A fitted model's guesses for materials that may not exist (not calculations).

[ML-r²SCAN+rVV10] SrS (Fm-3m, cubic), neutral missing Sr atom, strontium chemical potential at its upper limit: E_f = 8.22 eV
[ML-r2SCAN] SrAlGe3 (I-4m2, tetragonal), neutral missing Ge atom, germanium chemical potential at its upper limit: E_f = -0.07 eV
[ML-r2SCAN] Zr3CdN (Pm-3m, cubic), neutral missing N atom, nitrogen chemical potential at its upper limit: E_f = 4.54 eV
[ML-r²SCAN+rVV10] RbNaSn2As2 (P3m1, trigonal), neutral missing Na atom, sodium chemical potential at its upper limit: E_f = 1.35 eV
[ML-r²SCAN+rVV10] Cu2SnSeS2 (Cmc21), neutral S vacancy, S-rich: E_f = 1.42 eV
[ML-r2SCAN] Li2SnN2 (P-3m1), neutral N vacancy, N-rich: E_f = 2.97 eV
[ML-r²SCAN+U] Pb2InO4 (I4/mmm, tetragonal), neutral missing In atom, indium chemical potential at its upper limit: E_f = 5.71 eV
[ML-r2SCAN] BaZr2Ir3Al3 (P-6m2, hexagonal), neutral missing Al atom, aluminum chemical potential at its upper limit: E_f = 2.42 eV
[ML-r2SCAN] Sc5ZnGe4 (P63mc), neutral Sc vacancy, Sc-rich: E_f = 2.79 eV
[ML-r2SCAN] Sr3(AlO3)P (P6_3/mmc, hexagonal), neutral missing Al atom, aluminum chemical potential at its upper limit: E_f = 7.92 eV
[ML-r²SCAN+U] DyBTiO5 (Cmc2_1, orthorhombic), neutral missing O atom, oxygen chemical potential at its upper limit: E_f = 5.52 eV
[ML-r²SCAN+rVV10] AgRhS2 (Pnma, orthorhombic), neutral missing S atom, sulfur chemical potential at its upper limit: E_f = 2.15 eV